Estimated by a model fitted to DFT

ML-predicted r2SCAN+rVV10 run on TaSe₃ (10-1)/NiSb (0001) interface finished: work of separation = 1.31 J/m²
ML-predicted r2SCAN+rVV10 run on W (110)/ε-TaN-structured TaN (10−11) interface (remark: this method has passed no lab check, and failed one on pairs that react) finished: work of separation = 4.29 J/m²